Rough figures, taken from calculations and perturbed at random

GaN, complex of a substitutional Mg impurity at the Ga site and a substitutional Al impurity at the Ga site
functional: approximate hybrid DFT (HSE06)
binding energy (positive if they attract) (Al_Ga(0) + Mg_Ga(0) → Al_Ga–Mg_Ga(0)): -0.11 eV

ordered Hf0.5Zr0.5O2 in Pc, No. 7, complex of a substitutional N impurity at the O site and a substitutional La impurity at the Zr site, alloy in an ordered configuration
functional: approximate hybrid DFT (HSE06)
transition level below conduction band (+1/0): 3.49 eV

cubic diamond (C), complex of substitutional Mg and substitutional Mg
functional: approximate hybrid DFT (HSE06)
binding energy (positive if they attract) (between neutral defects): 2.04 eV

cubic Y2O3 in Ia-3, Ge on Y's site next to interstitial H
functional: approximate hybrid DFT (HSE06)
binding energy (positive if they attract) (Ge_Y(+1) + H_i(+1) → Ge_Y–H_i(+2)): 0.36 eV

hexagonal La2O3, interstitial Si (Si_i) diffusion, neutral charge state
functional: approximate hybrid DFT (HSE06)
migration barrier (within the (0 0 1) plane): 0.91 eV

InGaZnO4 in P2/m, No. 10, complex of a vacant Zn site and a substitutional N impurity at the O site, alloy in an ordered configuration
functional: approximate hybrid DFT (HSE06)
remark: N_O–v_Zn can rearrange into a lower defect
binding energy (positive if they attract) (N_O(0) + v_Zn(-2) → N_O–v_Zn(-2)): 0.21 eV

sapphire (Al2O3), complex of a substitutional Zr impurity at the Al site and a substitutional Cl impurity at the O site
functional: approximate hybrid DFT (HSE06)
remark: Cl_O–Zr_Al(-1) has rearranged away from the named sites; the host may rearrange around Cl_O–Zr_Al(-1); Cl_O–Zr_Al(-2) has rearranged away from the named sites; the host may rearrange around Cl_O–Zr_Al(-2)
transition level above valence band (-1/-2): 7.95 eV

MgO in Fm-3m, B on Mg's site next to Ga on Mg's site
functional: approximate hybrid DFT (HSE06)
binding energy (positive if they attract) (B_Mg(+1) + Ga_Mg(+1) → B_Mg–Ga_Mg(+2)): -0.22 eV